Estimated by a model fitted to DFT

- Pm-3m YZn(100)/Pm-3m TmAu(110) interface: ML-r2SCAN+rVV10 work of separation 2.31 J/m²
- Pm-3m CsBr(100)/Pnnm OsP<sub>2</sub>(101) interface: ML-r2SCAN+rVV10 work of separation 0.46 J/m²
- Fd-3m ZrMo2(111) on P63mc GaN(10-10): ML-r2SCAN+rVV10 (remark: this method failed a lab check: work of separation) work of separation 3.23 J/m²
- Cmcm ScGe<sub>2</sub>(010)/Fd-3m Fe<sub>3</sub>O<sub>4</sub>(100) interface: ML-r2SCAN+rVV10 work of separation 2.32 J/m²
- I4/m Ta<sub>4</sub>N<sub>5</sub>(100)/Pnma PtSi(011) interface: ML-r2SCAN+rVV10 work of separation 2.12 J/m²
- I4/mmm NbPd<sub>3</sub>(001)/I-42d CuGaS<sub>2</sub>(110) interface: ML-r2SCAN+rVV10 (remark: this method failed a lab check: work of separation) work of separation 2.27 J/m²
- Pm-3m Ni<sub>3</sub>Si(110)/Pm-3m LuPd(100) interface: ML-r2SCAN+rVV10 work of separation 4.7 J/m²
- P6<sub>3</sub>/mmc Mg(10-10)/C2/m Ca<sub>3</sub>V<sub>2</sub>O<sub>8</sub>(100) interface: ML-r2SCAN+rVV10 (remark: this method failed a lab check: work of separation) work of separation 1.13 J/m²
- Mo(110) on MoN(10−10) (δ-MoN structure): ML-r2SCAN+rVV10 (remark: this method has passed no lab check, and failed one on pairs that react) work of separation 4 J/m²
- Fm-3m SrSe(100)/Imma Zn<sub>2</sub>SnO<sub>4</sub>(001) [spinel (100)] interface: ML-r2SCAN+rVV10 work of separation 1.22 J/m²
- I4<sub>1</sub>/amd MoB(001)/Im-3m Cs(110) interface: ML-r2SCAN+rVV10 work of separation 1.05 J/m²
- P6<sub>3</sub>/mmc CuAlO<sub>2</sub>(10-10)/I-42m Cu<sub>2</sub>CdGeSe<sub>4</sub>(001) interface: ML-r2SCAN+rVV10 work of separation 0.41 J/m²
- I4/mmm BaO<sub>2</sub>(001)/P4/nmm BaHI(001) interface: ML-r2SCAN+rVV10 work of separation 0.21 J/m²
- Fd-3m MgCu2(110) on P63/mmc Mg(0001): ML-r2SCAN+rVV10 work of separation 2.14 J/m²
- Pnma FeB(110) on Pnnm CuSe2(101): ML-r2SCAN+rVV10 work of separation 1.94 J/m²
- I-42d CuAlS<sub>2</sub>(101)/Pbam Bi<sub>2</sub>Al<sub>4</sub>O<sub>9</sub>(100) interface: ML-r2SCAN+rVV10 work of separation 0.48 J/m²
- Pnma Cr3C2(101) on Fm-3m ErSb(100): ML-r2SCAN+rVV10 work of separation 2.44 J/m²
- I-43d Cu15Si4(100) on Immm V3B4(001): ML-r2SCAN+rVV10 work of separation 4.01 J/m²
- R-3m CuAlO<sub>2</sub>(01-12)/P-62m NaO(10-10) interface: ML-r2SCAN+rVV10 work of separation 1.55 J/m²
- Pm-3m PaIr<sub>3</sub>(110)/F-43m TiPtGe(110) interface: ML-r2SCAN+rVV10 (remark: this method failed a lab check: work of separation) work of separation 4.57 J/m²
- P4/nmm LaCuOSe(101) on Fm-3m CaS(100): ML-r2SCAN+rVV10 work of separation 0.8 J/m²
- R-3m SmSI(0001)/Fm-3m PbSe(111) interface: ML-r2SCAN+rVV10 work of separation 0.26 J/m²
- Fe(110)/SrHfO<sub>3</sub>(001) (orthorhombic perovskite type) stack: ML-r2SCAN+rVV10 (remark: this method failed a lab check: a work of adhesion's change between two substrates) work of separation 1.7 J/m²
- I4/mmm WSi<sub>2</sub>(001)/Im-3m Cr(110) interface: ML-r2SCAN+rVV10 work of separation 3.82 J/m²